Surrogate-model predictions (not calculations):

When Y3Al2Zr2 [Cmmm] is calculated with ML-r²SCAN, the absorption of a small sphere in water (700 to 1350 nm) is 5.22 μm²/μm³.